Crystal; Theory; Remark; Electron barrier [eV]
Be on SiGe(110); ML-r2SCAN with HSE06 band edges; this method failed a lab check; 0.52
Ta3Sb/α-Ga2O3(0001) Schottky junction; ML-r2SCAN with HSE06 band edges; this method failed a lab check; 0.57